Machine-learning estimates, not calculations

P21/c MoO2(010) on R-3 ZnPdF6(01-12); ML-estimated r²SCAN+rVV10 (remark: this method failed a lab check: work of separation); work of separation 1.72 J/m²
P63/mmc Ru(0001) on P4/nmm ZrS(001); ML-estimated r²SCAN+rVV10; work of separation 2.4 J/m²
hexagonal NbAu₂(112̄0)/CsCl-type thorium monotelluride (110) interface; ML-estimated r²SCAN+rVV10; work of separation 2.48 J/m²
A15 Nb₃Te(111)/cubic barium fluoride (111) interface; ML-estimated r²SCAN+rVV10 (remark: this method failed a lab check: work of separation); work of separation 1.38 J/m²
cubic strontium fluoride (110)/cubic cadmium telluride (110) interface; ML-estimated r²SCAN+rVV10; work of separation 0.25 J/m²
Cmcm ScGe(010) on Pbam Ru5Si3(110); ML-estimated r²SCAN+rVV10; work of separation 3.91 J/m²
monoclinic Pd₅B₂(100)/cubic SrTl(110) interface; ML-estimated r²SCAN+rVV10; work of separation 2.35 J/m²
hexagonal copper(II) sulfide (0001)/orthorhombic silver copper sulfide (001) interface; ML-estimated r²SCAN+rVV10 (remark: this method failed a lab check: work of separation); work of separation 0.98 J/m²
W(110) on TiSi(001) (FeB structure); ML-estimated r²SCAN+rVV10 (remark: this method has passed no lab check, and failed one on pairs that react); work of separation 3.98 J/m²
fcc platinum(100)/orthorhombic diniobium carbide (100) interface; ML-estimated r²SCAN+rVV10; work of separation 4.92 J/m²
tetragonal InGaP₂(001) [zincblende (100)]/rhombohedral copper indium oxide (011̄2) interface; ML-estimated r²SCAN+rVV10; work of separation 0.71 J/m²
rock-salt indium monotelluride (100)/fcc aluminum(111) interface; ML-estimated r²SCAN+rVV10; work of separation 0.84 J/m²